Calculated results with some random noise added

HfZrO4 in Pc, La on Hf's site next to Ta on Hf's site, an ordered alloy | approximate HSE06 (remark: some electrons of La_Hf–Ta_Hf(-3) may be the host's own) | triple acceptor level (−2/−3) above Ev: 4.95 eV